ML estimates for materials that may not exist (not first-principles results).

With ML-r²SCAN, we obtain for a neutral vacancy on the C sublattice in orthorhombic ScSi4C5 (space group Immm) (at the C-rich extreme) a formation energy E_f of 0.42 eV.
With ML-r²SCAN, we obtain for a neutral La vacancy in LaWO (space group P4/nmm) (La-rich) a formation energy E_f of 3.46 eV.